All results below come from a machine-learned surrogate that estimates what the named method would give; none is a calculation or measurement. Some random noise has been added.

In ML-predicted HSE06, the binding energy associated with the Ru_Si substitutional defect directly beside Bi occupying one Si site in SiGe (remark: all defects neutral) is about 1.2 eV.
The ML-predicted HSE06 number for the pairwise binding energy of SiGe, ordered as zinc blende (the real alloy is random) containing a single C interstitial and the Zr_Ge substitutional defect as nearest neighbours (remark: all defects neutral) is 2.18 eV.
Q: What is the ML-predicted HSE06 binding energy for Zr at an interstitial site and C substituting for Ge on neighbouring sites in Ge (Fd-3m) (remark: all defects neutral)? A: about 1.00 eV.
Entry for GaAs with Fe at an interstitial site sitting right next to an empty As lattice site (remark: all defects neutral): ML-predicted HSE06 defect-pair binding energy = 2.63 eV.
Estimated relaxed adhesion energy (work per area to split the interface, minimized over which surface keeps the impurity) for the La(001)/B-ended TiB2(0001) (aluminium diboride structure) interface with S at 3.2 atoms per nm² (remark: not checked against measurements) (ML-predicted r2SCAN): 3.2 J/m2.
With ML-predicted HSE06, the complex binding energy (sum of the two neutral formation energies minus that of the neutral pair) for Ta at an interstitial site and C substituting for Ce in adjacent positions in the CeO2 lattice is about 5.75 eV.
ML-predicted HSE06 | the Mo_i defect adjacent to Cl substituting for O in rutile SnO2 | pair stabilization energy (energy saved by combining two neutral defects into a neutral complex) | -0.2 eV
With ML-predicted HSE06, the neutral-pair binding energy for a defect pair in SiGe (F-43m) with the Cu-on-Si substitution next to substitutional Fe on the Ge site is 0.46 eV.
